Estimates, from a fitted model

# ML-estimated energy gap [eV]; ML-estimated formation enthalpy [eV/at.]; ML-estimated thermal conductivity [W/(m K)]; ML-estimated highest phonon frequency [cm⁻¹]; ML-estimated volume per atom [Å³/atom]
CsLaSiS4: 4.0 -1.74 0.9 556 28
CuInS₀.₂₃Se₁.₇₇: 1.0 -0.52 2.7 294 24
Ge4Sb2I3: 1.1 -0.21 1.0 213 31
Al0.97Cd0.03Sb0.99Te0.01: 1.7 -0.25 19 332 29
In0.6Ga1.4O3: 4.0 -2.15 11 741 11.3
SnEuKS₄: 1.5 -1.35 1.3 368 27
DyKTe₂: 2.3 -1.58 1.9 151 35
Zr₀.₉₈Co₀.₀₂O₂: 5.0 -3.77 7.1 742 11.3